crystal, space group, method, (k_t²)_max [%]
SrSnAs2, "Pna21, orthorhombic", ML-r2SCAN meta-GGA, 6.0